Machine-learning estimates for real and hypothetical materials (not calculations)

[ML-r²SCAN+rVV10] bilayer PbAs2Se4 (remark: this method failed a lab check): separation energy per unit area = 0.323 J/m^2